1. glassy 91.3SiO2–8.7Bi2O3 (mol%): ML-r2SCAN+rVV10 (remark: a learned potential made the glass) formation energy -2.8 eV/atom
2. glassy Si0.46Al0.33B0.21O0.692N0.692: ML-r2SCAN+rVV10 (remark: a learned potential made the glass) formation energy -2.0 eV/atom
3. amorphous C48N20Si25O7 at 3.035 g/cm³: ML-r2SCAN+rVV10 (remark: a learned potential made the glass) formation energy -0.3 eV/atom
4. amorphous Fe52B37W11: ML-r2SCAN (remark: a learned potential made the glass) formation energy 0.0 eV/atom
5. amorphous Ta68Ni24B8: ML-r2SCAN (remark: a learned potential made the glass) formation energy 0.0 eV/atom
6. amorphous Zn37Sn28Si26Mo9 oxide: ML-r2SCAN+rVV10 (remark: a learned potential made the glass) formation energy -2.1 eV/atom
7. glassy Nb95H5 (mass density 3.112 g cm⁻³): ML-r2SCAN+rVV10 (remark: a learned potential made the glass) formation energy 0.4 eV/atom
8. glassy Hf0.6La0.4O0.72N0.72: ML-r2SCAN+rVV10 (remark: a learned potential made the glass) formation energy -2.7 eV/atom